| crystal | space group | functional | remark | highest phonon wavenumber at q = 0 (without LO–TO splitting) [cm⁻¹] |
|---|---|---|---|---|
| orthorhombic KCuZrSe3 | Cmcm | ML-r²SCAN | without LO-TO splitting | 233 |